aluminum-molybdenum-silicon-hydrogen glass (31 at.% Al, 28 at.% Mo, 7 at.% Si and 34 at.% H, density 1.457 g/cm³) by ML-DFT (r2SCAN) (remark: a learned potential made the glass) => ε_s 12